Approximate values from a learned model for materials that may not exist (not first-principles results):

PrMoO4Br in P-1 / ML-r²SCAN / modulus of rigidity: 19.4 GPa
Cd3SnGe2S9 in P21/m / ML-r²SCAN / modulus of rigidity: 15.5 GPa
MgBe2N2 in P6_3/m / ML-r²SCAN / modulus of rigidity: 126 GPa
Ba2Mg4Co3PtN4 in Pnma / ML-r²SCAN / modulus of rigidity: 40.3 GPa
CsSrCl3 in Pm-3m / ML-r²SCAN / modulus of rigidity: 11.2 GPa
Pb2Sb2O7 in Fd-3m / ML-r²SCAN / modulus of rigidity: 83 GPa
LaY2Th2Cr2Mo4N12 in P4mm / ML-r²SCAN / modulus of rigidity: 124 GPa
CuFeInO4 in P2/m / ML-r2SCAN+U / modulus of rigidity: 56 GPa
YZn in Cmcm / ML-GGA-PBEsol / modulus of rigidity: 24.8 GPa
HfMgSc2Au2O7 in Pbcn / ML-r²SCAN / modulus of rigidity: 52 GPa
SrGaSn5 in Cmc2_1 / ML-r²SCAN / modulus of rigidity: 17.2 GPa
Sn3PbI4F4 in Pnma / ML-r2SCAN+rVV10 / modulus of rigidity: 9.4 GPa
Ce2BaSi3 in Fmmm / ML-r²SCAN / modulus of rigidity: 38.7 GPa
C13H11CoBrO6 in P-1 / ML-r2SCAN+rVV10 / modulus of rigidity: 9.8 GPa
Ta4MoC4 in Pmma / ML-r²SCAN / modulus of rigidity: 195 GPa
BaNiIrSi2 in I-4m2 / ML-r²SCAN / modulus of rigidity: 42.4 GPa